Estimates, from a fitted model

compound | ML-estimated elastic constant C12 [GPa]
La0.64Pb1.36MnO4 = 75
F10 Gd3 Hg1 = 65
Ca1 Co1 Ni1 = 59
Cd4 F21 Na1 Sn3 = 29.0
La1 Si3 = 54
Ag1 Bi1 Cl6 K2 = 21.3
Cu0.15Ag0.85Cl = 36.3
Ti1.43Ni0.57 [Pm-3m] = 96